compound & space group & theory & remark & highest zone-center phonon frequency [cm-1] \\
\hline
Ba3CaAl4Sb4As2 & Immm & ML-r2SCAN+rVV10 & without LO-TO splitting & 369 \\
CdZnGe2O6 & R3 & ML-r2SCAN+U & without LO-TO splitting & 709 \\
TbZnAs2O6 & C2/c & ML-r2SCAN & without LO-TO splitting & 842 \\
GaRhTeO6 & P-31c & ML-r2SCAN & without LO-TO splitting & 723 \\